Surrogate-model predictions

According to ML-HSE06, the Na–La complex (Na(i)–La(B)) in h-boron nitride (remark: shallow levels aren't counted) has a transition level above valence band (+2/+1) of 0.43 eV.
At the ML-predicted HSE06 level, the vacancy–La complex (V(Hf)–La(Hf)) in m-hafnia (remark: shallow levels aren't counted) shows a transition level above valence band (-3/-5) of 2.56 eV.
At the estimated HSE06 level, the H–Se complex (H(i)–Se(O)) in zircon-type hafnium orthosilicate (remark: shallow levels aren't counted) shows a transition level above valence band (+5/+3) of 0.16 eV.
At the surrogate HSE06 level, the Ti–Te complex (Ti(Zr)–Te(O)) in HfZrO4 (HZO) in Pc (ordered alloy phase) (remark: shallow levels aren't counted) shows a transition level above valence band (-1/-2) of 5.01 eV.